amorphous Al61Hf39 oxynitride with 17% N
functional: ML-r2SCAN+rVV10
remark: a learned potential made the glass
mass per unit volume: 6.20 g/cm3

Al0.5Ge0.5O1.5N0.17/Ga2AsP gate stack
functional: ML-r2SCAN with hybrid band edges
remark: a learned potential made the glass; this method failed a lab check
conduction band offset ΔEc (positive if lower in Ga2AsP): 0.86 eV

La0.5Bi0.5Al0.75Sc0.25O3/CaTi0.75Hf0.25O3 heterojunction, pseudomorphic on LaAlO3(001)
functional: an ML model of a dielectric-dependent hybrid with spin–orbit coupling
remark: this method failed a lab check
conduction band offset ΔEc (positive if lower in La0.5Bi0.5Al0.75Sc0.25O3): -0.51 eV

Y4Sc4SnTe3S3 in Amm2
functional: ML-HSE06 hybrid DFT
estimated band gap: 0.00 eV

Hf2N2Se (0001) in P63/mmc
functional: ML-r2SCAN meta-GGA
ionization energy: 6.50 eV

BaB2Se4 in P21/c, Se_{B} defect
functional: ML-DD-RSH-CAM
remark: further charges may be stable
trap level Et − Ev (+/0): 0.95 eV

Na8SiO6 in P63cm
functional: ML-HSE06 hybrid DFT
electronic part of the relative permittivity (εel): 2.46

C6H10N4 in P21/c
functional: ML-r2SCAN+rVV10
mh*: 4.0 mₑ